Estimated by a model fitted to DFT

estimated HSE06 gives C migration by the interstitial mechanism in GeO2 [P42/mnm] (rutile, charge +2) a hopping barrier for long-range diffusion of 1.35 eV.
ML-r2SCAN predicts that Ar interstitial [-2] in MgO (rock-salt) has a kinetic barrier to long-range diffusion of 1.36 eV.
ML-r2SCAN predicts that H migration by the interstitial mechanism in InP [F-43m] (zinc-blende, charge -1) has a migration barrier of 1.09 eV.
ML-estimated HSE06 gives He_i carrying total charge 0 in zinc-blende AlAs an energy barrier for diffusion (excluding formation) of 0.85 eV.